Task: estimate the ML-r2SCAN+rVV10 result for Rh4Ge3Sb6Se3 [R-3] (remark: without LO-TO splitting).
Answer: highest Γ-point phonon frequency 267 1/cm

Q: What does ML-HSE06 hybrid DFT give for ordered K$_{0.5}$Na$_{0.5}$I [R-3m, rhombohedral]?
A: The estimated band-gap energy is 4.8 eV.

Task: estimate the ML-r2SCAN meta-GGA result for ZrWMoO$_{8}$ (zirconium tungstomolybdate) [R3, rhombohedral].
Answer: hole effective mass m$_{p}$* 6 m₀

Q: What does ML-r2SCAN meta-GGA give for the ScGa$_{2}$–BeTe(110) interface?
A: The energy per unit interface area is 0.3 J/m^2.

Q: What does ML-r2SCAN+rVV10 with HSE06 band edges give for an Ag(100)/AlP(110) Schottky contact (remark: this method failed a lab check)?
A: The n-type barrier height is 0.9 eV.

Q: What does ML-r2SCAN meta-GGA give for a Ca$_{2}$TiO$_{4}$(001) slab [Pbam, orthorhombic]?
A: The surface energy per unit area is 1.1 J/m^2.

Q: What does ML-r2SCAN+rVV10 give for amorphous Sr$_{83}$P$_{17}$ (remark: a learned potential made the glass)?
A: The E-modulus is 19 GPa.

Task: estimate the ML-r2SCAN meta-GGA result for Sr$_{4}$Zn$_{3}$Se$_{3}$O$_{8}$ [Fdd2, orthorhombic].
Answer: electron effective mass m* 0.7 m₀

Q: What does ML-r2SCAN+U give for Cs3Al3OSe4S [P-1]?
A: The ΔE$_{f}$ is -1.6 eV atom⁻¹.

Q: What does an ML model of a dielectric-dependent hybrid + SOC give for the interface of β-AlGa$_{0.5}$In$_{0.5}$O$_{3}$ with β-Al$_{0.75}$In$_{0.5}$Ga$_{0.75}$O$_{3}$ on β-Ga$_{2}$O$_{3}$(001) (remark: this method failed a lab check)?
A: The valence-band offset (β-AlIn$_{0.5}$Ga$_{0.5}$O$_{3}$ minus β-Al$_{0.75}$In$_{0.5}$Ga$_{0.75}$O$_{3}$) is -0.1 eV.

Q: What does ML-r2SCAN meta-GGA give for Li$_{8}$Hg$_{5}$(BO$_{3}$)$_{6}$ [P-1, triclinic]?
A: The electron effective mass m* is 0.7 m₀.

Task: estimate the ML-PBE0 result for Ba$_{4}$Mg$_{2}$Si$_{6}$O$_{12}$(CN$_{2}$)$_{3}$N$_{2}$ [P-1, triclinic].
Answer: static dielectric constant κ 9

Task: estimate the ML-r2SCAN meta-GGA result for Y$_{2}$Ni$_{2}$Ag [C2/c, monoclinic].
Answer: ΔE$_{f}$ -0.3 eV atom⁻¹

Q: What does ML-HSE06 + SOC give for the interface of Ga$_{0.625}$In$_{0.375}$As with AlSb on InP(001) (remark: this method failed a lab check)?
A: The valence-band offset (In$_{0.375}$Ga$_{0.625}$As minus AlSb) is -0.4 eV.

Task: estimate the ML-r2SCAN meta-GGA result for TaO$_{2}$Cl (tantalum dioxide chloride) [Imma, orthorhombic].
Answer: B$_{0}$ 95 GPa

Task: estimate the ML-r2SCAN with HSE06's shift result for amorphous Sb$_{33}$B$_{16}$Se$_{51}$ (remark: a learned potential made the glass; this method failed a lab check).
Answer: estimated optical band gap E$_{g}$ from the Tauc plot 1.2 eV

Task: estimate the ML-HSE06 hybrid DFT result for V$_{6}$Zn$_{5}$HgO$_{21}$ [I-42m, tetragonal].
Answer: estimated band-gap energy 3.9 eV

Q: What does ML-r2SCAN meta-GGA give for K$_{5}$Co$_{2}$S$_{4}$Br [I4mm, tetragonal] (at a temperature of 300 K)?
A: The lattice thermal conductivity κ$_{pure}$ of isotopically pure material is 1.1 W/m·K.

Q: What does ML-r2SCAN meta-GGA give for HfB (hafnium monoboride) [Pnma, orthorhombic]?
A: The α$_{V}$/3 at 300 K is 6 ppm/°C.

Q: What does ML-r2SCAN meta-GGA give for a Nb$_{4}$Mn$_{3}$Be$_{5}$(0001) slab [P-6m2, hexagonal]?
A: The work function is 3.9 eV.

Q: What does ML-HSE06 hybrid DFT give for KRbMoF$_{6}$ [P-3m1, trigonal]?
A: The estimated band-gap energy is 2.3 eV.

Q: What does ML-r2SCAN+rVV10 give for Sr$_{8}$FeNi$_{2}$ [C2/m, monoclinic]?
A: The unscreened plasma frequency is 1.6 eV.

Task: estimate the ML model of a dielectric-dependent hybrid + SOC result for LaAl0.75Sc0.25O3/K0.5Na0.5TaO3 on LaGa0.25In0.75O3(001) (remark: this method failed a lab check).
Answer: valence-band offset (LaAl$_{0.75}$Sc$_{0.25}$O$_{3}$ minus K$_{0.5}$Na$_{0.5}$TaO$_{3}$) 0.0 eV

Task: estimate the ML-r2SCAN meta-GGA result for Na$_{5}$Li$_{2}$Te$_{2}$ [P4/nmm, tetragonal].
Answer: ΔE$_{f}$ -0.8 eV atom⁻¹